Surrogate-model predictions

{"compound": "orthorhombic HfO2", "space_group": "Pca21, No. 29", "system": "defect pair of titanium incorporated on the hafnium sublattice and arsenic incorporated on the hafnium sublattice", "method": "surrogate HSE06 hybrid DFT", "remark": "shallow levels aren't counted", "trap level Et − Ev (2+/+) [eV]": 0.48}